Estimated by a model fitted to DFT

| formula | functional | remark | result |
|---|---|---|---|
| rhombohedral MoB2 (10-11)/tetragonal Sn (110) interface | estimated r2SCAN+rVV10 | - | interface separation energy 2.67 J/m^2 |
| Ca (111)/LiAlO2 (100) (γ-LiAlO2 type) interface | estimated r2SCAN+rVV10 | this method failed a lab check: a work of adhesion's change between two substrates | work of interfacial separation per unit area 0.4 J/m^2 |
| tetragonal Hf3Si2 (100)/CrB-type TaB (111) interface | estimated r2SCAN+rVV10 | - | interface separation energy 3.92 J/m^2 |
| P42/nmc ZrO2(100) on R-3m Bi2Te2S(0001) | estimated r2SCAN+rVV10 | - | interface separation energy 0.46 J/m^2 |
| TiSi2 (001) (Fddd)/palmierite-type Ba3P2O8 (0001) interface | estimated r2SCAN+rVV10 | this method failed a lab check: work of separation | interface separation energy 0.5 J/m^2 |
| hexagonal MgB2 (0001)/tetragonal Hf2Ge (112) interface | estimated r2SCAN+rVV10 | - | interface separation energy 5.03 J/m^2 |
| hexagonal LiPd (10-10)/trigonal Co2AlSi2 (0001) interface | estimated r2SCAN+rVV10 | - | interface separation energy 3.35 J/m^2 |
| hexagonal NbSe2 (0001)/rutile RuO2 (100) interface | estimated r2SCAN+rVV10 | - | interface separation energy 0.43 J/m^2 |
| tetragonal NaMgAs (001)/hexagonal BeO (10-10) interface | estimated r2SCAN+rVV10 | - | interface separation energy 0.74 J/m^2 |
| cubic BaO (100)/tetragonal ZnGeP2 (100) interface | estimated r2SCAN+rVV10 | - | interface separation energy 1.1 J/m^2 |
| tetragonal YSi2 (001)/CsCl-type ThTe (111) interface | estimated r2SCAN+rVV10 | - | interface separation energy 2.15 J/m^2 |
| monoclinic TaAs2 (10-1)/cubic V3Ge (111) interface | estimated r2SCAN+rVV10 | - | interface separation energy 3.18 J/m^2 |
| cubic HfB12 (111)/cubic TiIr3 (100) interface | estimated r2SCAN+rVV10 | - | interface separation energy 6.09 J/m^2 |
| trirutile MgTa2O6 (101)/wolframite InNbO4 (010) interface | estimated r2SCAN+rVV10 | - | interface separation energy 1.12 J/m^2 |
| P63/mmc Zr(10-10) on Immm V3B4(001) | estimated r2SCAN+rVV10 | - | interface separation energy 4.61 J/m^2 |
| Pm-3m LuMg(100) on I4/mcm Hf2Si(211) | estimated r2SCAN+rVV10 | - | interface separation energy 2.7 J/m^2 |
| Fm-3m Rh(110) on Cmce Ga(001) | estimated r2SCAN+rVV10 | - | interface separation energy 4.5 J/m^2 |
| B2 TiTc (111)/orthorhombic NbB (001) interface | estimated r2SCAN+rVV10 | - | interface separation energy 4.8 J/m^2 |
| P-4m2 CdZnTe2(100) [zincblende (110)] on Pm-3m TlCl(110) | estimated r2SCAN+rVV10 | - | interface separation energy 0.29 J/m^2 |
| cubic Co2MnSi (110)/monoclinic LaTaO4 (100) interface | estimated r2SCAN+rVV10 | this method failed a lab check: work of separation | interface separation energy 1.07 J/m^2 |
| cubic LaMg (100)/pyrite-type PtAs2 (100) interface | estimated r2SCAN+rVV10 | this method failed a lab check: work of separation | interface separation energy 2.66 J/m^2 |
| L21 Co2FeAl (100)/orthorhombic BiInO3 (010) interface | estimated r2SCAN+rVV10 | this method failed a lab check: work of separation | interface separation energy 2.01 J/m^2 |
| orthorhombic RuB2 (001)/rhombohedral Zr3O (0001) interface | estimated r2SCAN+rVV10 | - | interface separation energy 4.51 J/m^2 |
| R-3m Y2C(0001) on P4/mmm MnGa(001) | estimated r2SCAN+rVV10 | - | interface separation energy 2.68 J/m^2 |
| delafossite PtCoO2 (01-12)/orthorhombic Pd7Se4 (010) interface | estimated r2SCAN+rVV10 | - | interface separation energy 1.56 J/m^2 |
| F-43m CdSe(100) on Pm-3m SrZrO3(100) | estimated r2SCAN+rVV10 | - | interface separation energy 1.04 J/m^2 |
| rutile RuO2 (100)/hexagonal SrPd5 (10-10) interface | estimated r2SCAN+rVV10 | - | interface separation energy 2.41 J/m^2 |
| rock-salt NaH (100)/scheelite-type SrZnF4 (001) interface | estimated r2SCAN+rVV10 | - | interface separation energy 0.48 J/m^2 |
| Pm-3m TiRu(110) on P213 RhSi(100) | estimated r2SCAN+rVV10 | - | interface separation energy 4.1 J/m^2 |
| orthorhombic CrB (010)/hexagonal Co (0001) interface | estimated r2SCAN+rVV10 | - | interface separation energy 5.79 J/m^2 |
| fcc Au (111)/orthorhombic CoB (001) interface | estimated r2SCAN+rVV10 | - | interface separation energy 3.11 J/m^2 |
| δ-NbN (100)/β-TeO3 (10-11) interface | estimated r2SCAN+rVV10 | this method failed a lab check: work of separation | interface separation energy 4.9 J/m^2 |